# Machine-learning estimates for materials that may not exist (not simulated directly)

crystal	space group	theory	predicted band gap [eV]
Na42V5Hg7S15	No. 71	ML-HSE06	0.0
Zn16Si15BMoN33	No. 9	ML-HSE06	2.1